Properties predicted by machine learning for real and hypothetical materials (not first-principles results):

We ran ML-r2SCAN+rVV10 on Ga(010) on BN(110) (zinc blende structure) (remark: this method failed a lab check) and found that its work of separation is 0.84 J/m².

When Ta(110) on CoSi2(110) (fluorite structure) is calculated with ML-r2SCAN+rVV10 (remark: this method failed a lab check), the work of separation is 4.74 J/m².

We ran ML-r2SCAN+rVV10 on RuAl(110) on Ta-terminated TaN(10−12) (tungsten carbide structure) (remark: this method failed a lab check) and found that its work of separation is 4.29 J/m².

When Pd(111) on Zr-ended Zr2SnC(0001) (211 MAX structure) is calculated with ML-r2SCAN+rVV10 (remark: this method failed a lab check), the work of separation is 5.37 J/m².

When Pt(111) on TiO2(101) (rutile structure) is calculated with ML-r2SCAN+rVV10 (remark: this method failed a lab check), the work of separation is 1.13 J/m².

We ran ML-r2SCAN+rVV10 on Sn(100) on LaInO3(100) (orthorhombic perovskite structure) (remark: this method failed a lab check) and found that its work of separation is 0.98 J/m².

When TiN(001) on Na2O(111) (antifluorite structure) is calculated with ML-r2SCAN+rVV10 (remark: this method failed a lab check), the work of separation is 0.62 J/m².

We ran ML-r2SCAN+rVV10 on Ba(110) on V-terminated V3Si(001) (A15 structure) (remark: this method failed a lab check) and found that its work of separation is 1.89 J/m².

We ran ML-r2SCAN+rVV10 on Cd(0001) on Mo2B(101) (CuAl2 structure) (remark: this method failed a lab check) and found that its work of separation is 2.52 J/m².

We ran ML-r2SCAN+rVV10 on Bi(0001) on RuO2(110) (rutile structure) (remark: this method failed a lab check) and found that its work of separation is 1.13 J/m².

We ran ML-r2SCAN+rVV10 on Ce(001) on Sn-terminated CaSnO3(010) (orthorhombic perovskite structure) (remark: this method failed a lab check) and found that its work of separation is 3.88 J/m².

We ran ML-r2SCAN+rVV10 on Pt(111) on B-ended HfB2(0001) (aluminium diboride structure) (remark: this method failed a lab check) and found that its work of separation is 4.57 J/m².

When Bi(0001) on NbSi2(11−21) (C40 structure) is calculated with ML-r2SCAN+rVV10 (remark: this method failed a lab check), the work of separation is 1.00 J/m².

We ran ML-r2SCAN+rVV10 on Ir(001) on GaN(11−20) (wurtzite structure) (remark: this method failed a lab check) and found that its work of separation is 2.86 J/m².

We ran ML-r2SCAN+rVV10 on Cu(111) on TiSi2(010) (C49 structure) (remark: this method failed a lab check) and found that its work of separation is 3.05 J/m².

When Pd(111) on TaN-terminated Ta2N(−12−11) (ε-Fe2N structure) is calculated with ML-r2SCAN+rVV10 (remark: this method failed a lab check), the work of separation is 4.59 J/m².

When Ti(0001) on PtCoO2(01−12) (delafossite structure) is calculated with ML-r2SCAN+rVV10 (remark: this method failed a lab check), the work of separation is 5.10 J/m².

We ran ML-r2SCAN+rVV10 on Rh(001) on W2C(111) (ζ-Fe2N structure) (remark: this method failed a lab check) and found that its work of separation is 4.74 J/m².

When Au(001) on CaWO4(112) (scheelite structure) is calculated with ML-r2SCAN+rVV10 (remark: this method failed a lab check), the work of separation is 0.52 J/m².

When Al3Sc(111) on ZrN(110) (rock salt structure) is calculated with ML-r2SCAN+rVV10 (remark: this method failed a lab check), the work of separation is 2.80 J/m².

When In(101) on VC(110) (rock salt structure) is calculated with ML-r2SCAN+rVV10 (remark: this method failed a lab check), the work of separation is 2.46 J/m².

When CuZn(110) on RhSi(110) (FeSi structure) is calculated with ML-r2SCAN+rVV10 (remark: this method failed a lab check), the work of separation is 2.66 J/m².

We ran ML-r2SCAN+rVV10 on Zn(0001) on AlN(10−10) (wurtzite structure) (remark: this method failed a lab check) and found that its work of separation is 1.44 J/m².

We ran ML-r2SCAN+rVV10 on TiAl(101) on Ta2O5(100) (B-type pentoxide structure) (remark: this method failed a lab check) and found that its work of separation is 1.89 J/m².